Surrogate-model predictions

Within ML-r²SCAN+rVV10, cubic Nb3Te(100) deposited on cubic scandium monoselenide (100) is found to have a work of separation of 1.8 J m-2. Within ML-r²SCAN+rVV10, orthorhombic magnesium germanium nitride (010) deposited on tetragonal AlGaAs2(100) [zincblende (110)] is found to have a work of separation of 1.2 J m-2. Within ML-r²SCAN+rVV10, cubic LaRu2(100) deposited on tetragonal NiSi3P4(100) (remark: this method failed a lab check: work of separation) is found to have a work of separation of 3.4 J m-2. hexagonal osmium(0001) deposited on orthorhombic phosphorus(010) was studied in ML-r²SCAN+rVV10 (remark: this method failed a lab check: work of separation), where its work of separation equals 2.3 J m-2. Pm-3m ThRh3(100) on P4/nmm PbBrF(001) was studied in ML-r²SCAN+rVV10 (remark: this method failed a lab check: work of separation), where its work of separation equals 1.2 J m-2. Cmcm SrSn(111) on P4/mbm Hf3Ge2(111) was studied in ML-r²SCAN+rVV10, where its work of separation equals 1.7 J m-2. Within ML-r²SCAN+rVV10, cubic copper(111) deposited on cubic hafnium dodecaboride (100) is found to have a work of separation of 3.3 J m-2. cubic Co2MnSn(100) deposited on tetragonal cadmium tin phosphide (110) was studied in ML-r²SCAN+rVV10 (remark: this method failed a lab check: work of separation), where its work of separation equals 2.8 J m-2. tetragonal dicobalt boride (101) deposited on tetragonal barium titanate (100) was studied in ML-r²SCAN+rVV10 (remark: this method failed a lab check: work of separation), where its work of separation equals 1.8 J m-2. Im-3m Fe(110) on P63/mmc Ti3AlC2(0001) was studied in ML-r²SCAN+rVV10, where its work of separation equals 4.7 J m-2. Within ML-r²SCAN+rVV10, P6222 TaGe2(10-10) on Fm-3m LaS(100) is found to have a work of separation of 1.9 J m-2. Within ML-r²SCAN+rVV10, tetragonal barium triselenide (100) deposited on hexagonal zinc sulfide (10-10) [4H polytype] is found to have a work of separation of 0.5 J m-2. tetragonal copper dialuminide (110) deposited on rhombohedral cesium oxide (10-14) was studied in ML-r²SCAN+rVV10 (remark: this method failed a lab check: work of separation), where its work of separation equals 1.3 J m-2. Within ML-r²SCAN+rVV10, orthorhombic LaAsTe(100) deposited on tetragonal lanthanum oxyfluoride (101) is found to have a work of separation of 0.6 J m-2. I-4 ZnIn2Se4(001) on Pnnm RuAs2(010) was studied in ML-r²SCAN+rVV10, where its work of separation equals 0.9 J m-2. cubic zirconium carbide (100) deposited on trigonal CaMg2Sb2(0001) was studied in ML-r²SCAN+rVV10 (remark: this method failed a lab check: work of separation), where its work of separation equals 1 J m-2. Within ML-r²SCAN+rVV10, cubic Ta3Al2C(110) deposited on cubic cesium hexachloroplatinate (110) (remark: this method failed a lab check: work of separation) is found to have a work of separation of 1.6 J m-2. hexagonal tungsten mononitride (10-10) deposited on hexagonal SrAgP(10-10) was studied in ML-r²SCAN+rVV10 (remark: this method failed a lab check: work of separation), where its work of separation equals 0.7 J m-2. Within ML-r²SCAN+rVV10, P-3m1 Ta2C(10-10) on Cmc21 Ag2GeS3(100) (remark: this method failed a lab check: work of separation) is found to have a work of separation of 2.9 J m-2. cubic PrHg(111) deposited on cubic indium antimonide (100) was studied in ML-r²SCAN+rVV10 (remark: this method failed a lab check: work of separation), where its work of separation equals 2.1 J m-2. cubic scandium monoselenide (100) deposited on orthorhombic gallium(100) was studied in ML-r²SCAN+rVV10, where its work of separation equals 1.3 J m-2. Within ML-r²SCAN+rVV10, cubic aluminum(100) deposited on tetragonal zinc indium selenide (001) (remark: this method failed a lab check: work of separation) is found to have a work of separation of 1 J m-2. Pnma ZrGe(110) on Pnma CaSnO3(100) was studied in ML-r²SCAN+rVV10 (remark: this method failed a lab check: work of separation), where its work of separation equals 2.4 J m-2. Within ML-r²SCAN+rVV10, P21/m Ta2Se3(10-1) on P63/m Ti3Se4(10-10) is found to have a work of separation of 1.3 J m-2. hexagonal Nb4AlC3(0001) deposited on tetragonal copper aluminum disulfide (101) was studied in ML-r²SCAN+rVV10 (remark: this method failed a lab check: work of separation), where its work of separation equals 2.3 J m-2. hexagonal AuSn(10-11) deposited on trigonal Zr5Te6(11-20) was studied in ML-r²SCAN+rVV10, where its work of separation equals 1.5 J m-2. Within ML-r²SCAN+rVV10, tetragonal Ir3Si(101) deposited on trigonal magnesium chloride (0001) (remark: this method failed a lab check: work of separation) is found to have a work of separation of 0.3 J m-2. Within ML-r²SCAN+rVV10, P6322 Ni3N(11-21) on I4/mmm TaNi2(001) is found to have a work of separation of 4.2 J m-2. cubic iron rhodium (100) deposited on tetragonal Ta2Ni(110) was studied in ML-r²SCAN+rVV10, where its work of separation equals 4.8 J m-2. Within ML-r²SCAN+rVV10, orthorhombic SRO(010) deposited on orthorhombic Sr2Sn(001) (remark: this method failed a lab check: work of separation) is found to have a work of separation of 2.9 J m-2. Pm-3m ZrIr3(111) on P-62m Pt2Ge(11-21) was studied in ML-r²SCAN+rVV10, where its work of separation equals 4 J m-2. orthorhombic LaRh(010) deposited on tungsten(100) (Im-3m) was studied in ML-r²SCAN+rVV10, where its work of separation equals 3.2 J m-2.